Calculated results with some random noise added

* zinc-blende BAs, Si on interstitial sites in charge state 0: approximate HSE06 long-range migration barrier (in all three dimensions) 1.69 eV
* BN, Sb atom at an interstitial site, q = -1, zinc-blende: approximate HSE06 rate-limiting migration barrier (in all three dimensions) 5.77 eV
* α-Al2O3, N on O moving with a neighbouring V_O in charge state +1: approximate r2SCAN migration barrier (in all three dimensions) 2.25 eV
* TiO2, vacancy-mediated F_O (V_O partner) with charge +3, anatase: approximate r2SCAN (remark: The guest and the vacancy have formal charges of one sign, so they may repel, and be kept together only by the definition; The lowest form's or the saddle's largest moves, in the smaller cell and then in HSE06, add up to over 0.8 Å, so HSE06's value is less sure) rate-limiting migration barrier (in all three dimensions) 1.6 eV
* TiN, F in interstitial configuration, rock-salt: approximate r2SCAN kinetic barrier to long-range diffusion (in all three dimensions) 0.93 eV
* zinc-blende GaP, Hf_Ga with a neighbouring V_Ga [-2]: approximate HSE06 energy barrier for diffusion (excluding formation) (in all three dimensions) 2.7 eV
* SiC, interstitial B atom in charge state +1, 4H: approximate HSE06 activation energy for migration (within the (0 0 1) plane) 1.5 eV
* WS2 (P63/mmc), Si migration by the interstitial mechanism, bulk 2H, charge 0: approximate r2SCAN diffusion barrier (within the (0 0 1) plane) 0.47 eV